Surrogate-model predictions

compound; method; remark; result
Ni2B(101)/cubic C(100); surrogate r²SCAN+rVV10; this method failed a lab check: work of separation; work of separation per unit area 4.16 J/m²
Cu(100)/Zr5Al3C(10-10); surrogate r²SCAN+rVV10; -; work of separation per unit area 3.33 J/m²
Pm-3m LaPd3(111) on P6/mmm HfB2(0001); surrogate r²SCAN+rVV10; -; work of separation per unit area 3.96 J/m²
YAg(100)/Hf2N2S(0001); surrogate r²SCAN+rVV10; this method failed a lab check: work of separation; work of separation per unit area 2.49 J/m²
Fm-3m Al(100) on Pbam Ru5Si3(100); surrogate r²SCAN+rVV10; -; work of separation per unit area 4.11 J/m²
LuPd(110)/BaSiF6(10-10); surrogate r²SCAN+rVV10; this method failed a lab check: work of separation; work of separation per unit area 0.61 J/m²
CuAu(101) coating on ZrC(110); surrogate r²SCAN+rVV10; this method has passed no lab check, and failed one on pairs that react; interface separation energy 3.49 J/m²
LaMg3(111)/Sc3InN(111); surrogate r²SCAN+rVV10; -; work of separation per unit area 2.11 J/m²